Formula & Symmetry & Method & Resistivity times mean free path along best axis [×10⁻¹⁶ Ω m²] \\
\hline
Co5Pt7 & Cm, No. 8 & ML-r2SCAN meta-GGA & 10.2 \\
Ca2MnAl6ZnPd7 & Immm, No. 71 & ML-r2SCAN meta-GGA & 14.1 \\
AlSnRu & P6_3/mmc, No. 194 & ML-r2SCAN meta-GGA & 11.4 \\
Cu5AgMg4 & Pmn21 & ML-r2SCAN meta-GGA & 8.9 \\
La3Pd3Au2 & P-62m, No. 189 & ML-r2SCAN meta-GGA & 19.9 \\
Ag6In2Sn & C2/m, No. 12 & ML-r2SCAN meta-GGA & 11.4 \\
Ba3LaGd2Te6 & C2/m & ML-r²SCAN+rVV10 & 27.9 \\
Ca2CuPt3Sn4 & P-4m2 & ML-r2SCAN meta-GGA & 12.0 \\
La2AgZn7 & P-4m2, No. 115 & ML-r2SCAN meta-GGA & 11.2 \\
TaMn2Fe5 & I4/mmm, No. 139 & ML-r2SCAN meta-GGA & 12.8 \\
Zr3C2 & P-3m1 & ML-r2SCAN meta-GGA & 18.6 \\
Sc4FeGa2Al & R-3m & ML-r2SCAN meta-GGA & 18.6 \\